# Properties predicted by machine learning for known or invented materials

BaRh$_2$(P$_2$O$_7$)$_2$ in P-1 was studied in ML-r2SCAN+SOC, where its valence spin splitting coefficient α equals 0.0000 eV Å.